According to ML-r2SCAN, Rb2Au3In (space group Pmma) has a resistivity times mean free path of 104 ×10⁻¹⁶ Ω m².
According to ML-r2SCAN, SrAg2Sn2 (space group I4/mmm) has a resistivity times mean free path of 15.2 ×10⁻¹⁶ Ω m².
At the ML-r2SCAN level, Zr9C7N2 (space group P-31m) shows a resistivity times mean free path of 24.1 ×10⁻¹⁶ Ω m².
According to ML-r2SCAN, Ca2CuSnGe (space group C2/m) has a resistivity times mean free path of 30.6 ×10⁻¹⁶ Ω m².
According to ML-r2SCAN, Ba2Ru17 (space group R-3m) has a resistivity times mean free path of 15.8 ×10⁻¹⁶ Ω m².
At the ML-r2SCAN level, Sr2LaAu4Zn3 (space group P-4m2) shows a resistivity times mean free path of 19.7 ×10⁻¹⁶ Ω m².
At the ML-r2SCAN level, BaSr4CaY5Zn9 (space group P4/mmm) shows a resistivity times mean free path of 20.7 ×10⁻¹⁶ Ω m².
According to ML-r2SCAN, ZrVAs (space group Pnma) has a resistivity times mean free path of 26.5 ×10⁻¹⁶ Ω m².
At the ML-r2SCAN+rVV10 level, Ge8Te8SeS7 (space group C2/m) shows a resistivity times mean free path of 74 ×10⁻¹⁶ Ω m².
At the ML-r2SCAN level, Mg8RuGa2 (space group Immm) shows a resistivity times mean free path of 17.2 ×10⁻¹⁶ Ω m².
According to ML-r2SCAN, Sr2Mo2Ge (space group C2/c) has a resistivity times mean free path of 45.8 ×10⁻¹⁶ Ω m².
At the ML-r2SCAN level, Ca2Rh3Ir3Al4 (space group P2/m) shows a resistivity times mean free path of 15.7 ×10⁻¹⁶ Ω m².
According to ML-r2SCAN, La2Au3ZnGe4 (space group P-4m2) has a resistivity times mean free path of 23.9 ×10⁻¹⁶ Ω m².
At the ML-r2SCAN level, Ca2MgZnP (space group P4/mmm) shows a resistivity times mean free path of 26.3 ×10⁻¹⁶ Ω m².
At the ML-r2SCAN level, Sr5Y5Ni8 (space group P2_1/c) shows a resistivity times mean free path of 37.2 ×10⁻¹⁶ Ω m².
At the ML-r2SCAN level, Au5Ni2 (space group C2/m) shows a resistivity times mean free path of 13.0 ×10⁻¹⁶ Ω m².
According to ML-r2SCAN, Zr14AgIrO11 (space group Pm-3) has a resistivity times mean free path of 25.9 ×10⁻¹⁶ Ω m².
According to ML-r2SCAN, FeCoAu2 (space group P4/mmm) has a resistivity times mean free path of 10.3 ×10⁻¹⁶ Ω m².
At the ML-r2SCAN level, ScNiIn2 (space group Cmcm) shows a resistivity times mean free path of 18.7 ×10⁻¹⁶ Ω m².
At the ML-r2SCAN+U level, Ba3LaMn4O12 (space group P-42m) shows a resistivity times mean free path of 45.1 ×10⁻¹⁶ Ω m².
According to ML-r2SCAN, U3Fe2Cu3Ni (space group P6_3/mmc) has a resistivity times mean free path of 18.5 ×10⁻¹⁶ Ω m².
According to ML-r2SCAN, AgPt7 (space group Fm-3m) has a resistivity times mean free path of 5.71 ×10⁻¹⁶ Ω m².
According to ML-r2SCAN, Pd8Si (space group R-3m) has a resistivity times mean free path of 9.6 ×10⁻¹⁶ Ω m².
At the ML-r2SCAN level, Sr2Ni4MgSb3 (space group Imm2) shows a resistivity times mean free path of 18.3 ×10⁻¹⁶ Ω m².
According to ML-r2SCAN, V8Al3Ga (space group P4/mmm) has a resistivity times mean free path of 17.6 ×10⁻¹⁶ Ω m².
At the ML-r2SCAN level, La3Mg3Rh2Au (space group R-3m) shows a resistivity times mean free path of 20.1 ×10⁻¹⁶ Ω m².
At the ML-r2SCAN level, AgGe2SnP4 (space group Fmm2) shows a resistivity times mean free path of 32.4 ×10⁻¹⁶ Ω m².
At the ML-r2SCAN level, Ti4AgN (space group Pmmn) shows a resistivity times mean free path of 22.8 ×10⁻¹⁶ Ω m².
At the ML-r2SCAN+rVV10 level, AgIn2O4 (space group I-4) shows a resistivity times mean free path of 140 ×10⁻¹⁶ Ω m².
At the ML-r2SCAN level, VRuIr6 (space group P4/mmm) shows a resistivity times mean free path of 7.1 ×10⁻¹⁶ Ω m².
According to ML-r2SCAN+rVV10, RbLaGa2Te2C18O2 (space group P-1) has a resistivity times mean free path of 50.2 ×10⁻¹⁶ Ω m².
According to ML-r2SCAN, Ti2Pd3Zn (space group P-3m1) has a resistivity times mean free path of 17.6 ×10⁻¹⁶ Ω m².